Surrogate-model predictions

## 4H-SiC, complex of As in place of one C atom and substitutional Co on the Si sublattice
ML-HSE06 results
binding energy (positive if they attract) (As_C(+1) + Co_Si(-2) → As_C–Co_Si(-1)): 1.45 eV

## monoclinic Ga2O3, Fe on Ga's site next to interstitial C
ML-HSE06 results
binding energy of the pair in charge state +2: 0.04 eV

## cubic BN, C_i interstitial next to a F_i interstitial
estimated HSE06 results
stabilization energy of the pair in C_i(0) + F_i(-1) → C_i–F_i(-1): 1.52 eV

## wurtzite GaN, F on N's site next to Hf on Ga's site
ML-HSE06 results
binding energy of the pair in charge state +3: -1.07 eV

## polar orthorhombic HfO2, I on O's site next to interstitial O
ML-predicted HSE06 results
binding energy of the neutral pair: 3.33 eV

## zinc-blende InP, Be on In's site next to interstitial C
ML-HSE06 results
binding energy in the neutral charge state: 1.99 eV

## diamond-cubic Ge [Fd-3m], first-neighbour pair formed by Sb occupying one Ge site and the Ni interstitial
ML-predicted HSE06 results
binding energy (positive if they attract) (Sb_Ge(+1) + Ni_i(0) → Sb_Ge–Ni_i(+1)): -0.07 eV

## wurtzite BeO, C on O's site next to interstitial Na
estimated HSE06 results
binding energy associated with C_O(+2) + Na_i(+1) → C_O–Na_i(+3): -0.79 eV

## monoclinic ZrO2, complex of one C atom in place of a host Zr atom and a vacant Zr site at nearest-neighbour separation
ML-estimated HSE06 results
binding energy (positive if they attract) (C_Zr(+1) + v_Zr(0) → C_Zr–v_Zr(+1)): 1.1 eV

## Hf0.5Zr0.5O2 in hafnia's polar orthorhombic form, with Hf and Zr in alternate (001) planes, substitutional In on the Zr sublattice next to a Mg_Hf substitution
estimated HSE06 results
binding energy (attraction positive) for In_Zr(-1) + Mg_Hf(+1) → In_Zr–Mg_Hf(0): 0.87 eV

## wurtzite ZnO, one F atom in place of a host O atom as a nearest neighbour of one P atom in place of a host Zn atom
ML-estimated HSE06 results
binding energy (positive if they attract) (between neutral defects): -0.26 eV

## wurtzite AlN, Te on N's site next to Zn on Al's site
estimated HSE06 results
equilibrium binding energy at the valence band's top: 2.38 eV

## silicon, nearest-neighbor pair of titanium in place of one silicon atom and selenium at a silicon site
ML-predicted HSE06 results
fixed-charge binding energy for Se_Si(0) + Ti_Si(0) → Se_Si–Ti_Si(0): 0.78 eV

## InGaZnO4 [P2/m], Nb_Ga-V_Ga pair, an ordered alloy
surrogate HSE06 results
charge-neutral pair binding energy: 4.93 eV

## α-Al2O3, complex of an extra N atom between lattice sites and C at a site normally held by O at nearest-neighbour separation
ML-predicted HSE06 results
complex binding energy with E_F at the conduction band's bottom: -0.17 eV

## cubic diamond (C), Li_i defect paired with a single Pt atom replacing C at nearest-neighbour distance
surrogate HSE06 results
neutral complex dissociation energy: 4.31 eV

## rutile GeO2 [P42/mnm], one Li atom in an interstitial position in the first coordination shell of Al on the Ge sublattice
ML-predicted HSE06 results
binding energy (positive if they attract) (between neutral defects): 4.02 eV

## orthorhombic Si2N2O, nearest-neighbor pair of a N vacancy and substitutional Ca on the Si sublattice
ML-predicted HSE06 results
energy released by the reaction Ca_Si(0) + v_N(+1) → Ca_Si–v_N(+1): 3.3 eV

## cuprite Cu2O, complex of Cl at an interstitial site and the Ba-on-Cu substitution at nearest-neighbour separation
ML-predicted HSE06 results
binding energy at E_F = mid-gap: 0.82 eV

## tetragonal rutile SnO2, Ag on Sn's site next to interstitial F
ML-estimated HSE06 results
binding energy (positive if they attract) (Ag_Sn(0) + F_i(0) → Ag_Sn–F_i(0)): 0.86 eV

## β-Si3N4 [P63/m], first-neighbour pair formed by a single K interstitial and an extra N atom between lattice sites
surrogate HSE06 results
binding energy (positive if they attract) (between neutral defects): 4.54 eV

## tetragonal SrTiO3, Mn occupying one Sr site paired with an empty Ti lattice site at nearest-neighbour distance
ML-estimated HSE06 results
energy gain upon Mn_Sr(0) + v_Ti(-4) → Mn_Sr–v_Ti(-4): 0.16 eV

## bixbyite In2O3, vacancy left by a missing In atom directly beside Sb substituting for In
ML-HSE06 results
E_B (neutral): 2.76 eV

## alpha-SnO [P4/nmm], Fe on Sn's site next to Re on Sn's site
estimated HSE06 results
association energy for Fe_Sn(0) + Re_Sn(+1) → Fe_Sn–Re_Sn(+1): 0.31 eV